These calculated values have been blurred a little, so none is exact

Compound & System & Method & Remark & Result \\
\hline
monoclinic HfO2 & La–vacancy defect pair (La_Hf–V_O) & approximate HSE & - & binding energy (positive if they attract) (La_Hf(-1) + v_O(0) → La_Hf–v_O(-1)) 0.6 eV \\
rhombohedral AlLaO3 & interstitial Ti diffusion, 4+ charge state & approximate r²SCAN & In r2SCAN a form with the displaced host atom further from the guest, or the host further rearranged, lies up to 0.3 eV below the lowest compact form & migration barrier (in all three dimensions) 2.48 eV \\